Estimates for ideal, clean interfaces

compound & functional & remark & work of separation [J/m²] \\
\hline
Pm-3n W(110)/Fm-3m MgO(100) interface & surrogate r2SCAN+rVV10 & this method failed a lab check: work of separation & 0.99 \\
Pm-3m PrCd(110)/P6$_{3}$/mcm Hf$_{5}$Al$_{3}$N(10-10) interface & surrogate r2SCAN+rVV10 & - & 2.41 \\
Fm-3m ThSe(100)/P6$_{3}$/mmc BN(0001) interface & surrogate r2SCAN+rVV10 & this method failed a lab check: work of separation & 0.34 \\
C2/c BiO$_{2}$(100)/C2/c LaNbO$_{4}$(010) interface & surrogate r2SCAN+rVV10 & - & 0.4 \\